At the ML-r²SCAN level, orthorhombic Zn7Ga5Sn (Imm2, #44) shows a bare plasma frequency ωpl of 6.74 eV.
According to ML-HSE, the (112) surface of Rb2PdSe2 (Immm) (from the bulk band edges) has an ionization energy of 4.73 eV.
At the ML-r2SCAN+rVV10 level, Ta–Al–O glass (25.6 at.% Ta, 4.2 at.% Al and 70.2 at.% O) (remark: a learned potential made the glass) shows a gravimetric density of 7.04 g cm⁻³.
At the ML-r²SCAN level, Lu–Sn–Si–O glass (33.9 at.% Lu, 3.1 at.% Sn, 1.9 at.% Si and 61 at.% O) (remark: a learned potential made the glass) shows a static relative permittivity εr of 15.0.
At the ML-HSE06+SOC level, the junction between In0.5Ga0.5As0.8125P0.1875 and HgZnSe (56.25% Hg) on GaAs0.25Sb0.75(001) (remark: this method failed a lab check) shows a CBM of Hg0.5625Zn0.4375Se relative to In0.5Ga0.5As0.8125P0.1875 of -0.38 eV.
At the ML-r²SCAN level, hexagonal Sc2TeO (P63/mmc, #194) shows an E_form of -2.10 eV per atom.
At the ML-r²SCAN level, rhombohedral Sr2Mg6Al2Au (R-3m, #166) shows a compression modulus of 40.4 GPa.
At the ML-HSE level, cubic Zr15Zn2N15O3 (I-43m, #217) shows a predicted energy gap of 0.00 eV.
According to ML-r2SCAN+rVV10, hexagonal ordered K0.5Na0.5S (P-62m, #189) has an effective mass of electrons of 0.48 m_0.
According to ML-r²SCAN, the V_Mg (q = 0) defect in cubic Mg2WNi20B6 (Fm-3m, #225) (Mg-rich) has an energy of formation of 2.23 eV.
According to ML-r²SCAN, the (310) surface of Ti3SiN4 (Pm-3m) has a work function φ of 3.38 eV.
At the ML-r2SCAN+rVV10 level, the (0 1 1) face of monoclinic ordered Si0.5Ge0.5Se4S (P2, #3) shows a surface energy per unit area of 0.21 J/m^2.
According to ML-r²SCAN, Mg–Y–Si–O–N glass (32.9 at.% Mg, 9.5 at.% Y, 5.2 at.% Si, 41.9 at.% O and 10.5 at.% N) (remark: a learned potential made the glass) has a ΔE_form of -2.57 eV per atom.
According to ML-r²SCAN, the (011) surface of HfInBi3SO11 (Pc) has an ionization energy of 6.10 eV.
At the ML-r²SCAN level, monoclinic Ca2SiS4 (P21, #4) (temperature: 300) shows an average LTC at room temperature excluding isotope scattering, from r2SCAN Boltzmann transport calculations of 0.88 W/mK.
According to ML-r²SCAN, the (10-10) face of hexagonal Sc7TaB16 (P6/mmm, #191) has a work function φ of 3.62 eV.